Approximate values from a learned model for possibly hypothetical materials.

We ran ML-HSE on the (101) Ni3Sr10Ba2Te5O30 surface [P-1, triclinic] (from the bulk band edges) and found that its VBM depth below vacuum is 5.60 eV.
We ran ML-HSE on a lead vacancy defect (Vac_{Pb}) in PbSr5Se6 [C2/m, monoclinic] (remark: further charges may be stable) and found that its trap level E_t − E_v (+/0) is 0.43 eV.